Estimates, from a fitted model

Columns: ML-estimated volume per atom [Å³]; ML-estimated formation enthalpy [eV/atom]
Cs4Ge5Se17Th2 32.1, -1.03
Pt2UO2H14 9.77, -0.41
La2UO6 15.02, -3.75
K5NaHo2U6O24 (C2/m, No. 12) 15.68, -3.15
MgUS3 21.2, -1.75
BH9ZnLa5O2U 14.26, -1.20
CaLaPaMnO6 (Pnma, No. 62) 13.39, -3.37
NpZrO4 12.75, -3.71
Ba2PrPaS6 (Fm-3m, No. 225) 27.8, -2.22